Rough figures, taken from calculations and perturbed at random

SrTiO3 in I4/mcm, Cl migration by the interstitial mechanism, tetragonal, charge -1 by approximate r2SCAN -> migration barrier (in all three dimensions) 1.46 eV
polar orthorhombic HfO2, one N atom in place of a host O atom immediately neighbouring the N_O substitutional defect by approximate HSE06 -> transition level above valence band (+2/+1) 2.19 eV
zinc-blende InP, N replacing a P atom next to O substituting for P by approximate HSE06 -> binding energy for N_P(0) + O_P(0) → N_P–O_P(0) 0.34 eV
alpha-SnO, fluorine replacing an oxygen atom paired with an indium atom occupying a tin site by approximate HSE06 -> Fermi-level-dependent binding energy at the valence band's top 0.25 eV
wurtzite GaN, Mn on the Ga site by approximate HSE06 -> transition level above valence band (+2/+1) 0.19 eV
Si3N4 in P63/m, interstitial Pd atom in charge state 0, β-phase by approximate r2SCAN -> migration barrier (along [0 0 1]) 0.04 eV
monoclinic ZrO2 in P21/c, Si substituting for Zr and C at a site normally held by O on neighbouring sites by approximate HSE06 -> transition level below conduction band (+3/+2) 2.3 eV
4H-SiC in P63mc, F_C-P_Si pair by approximate HSE06 -> binding energy with pair and constituents neutral 1.84 eV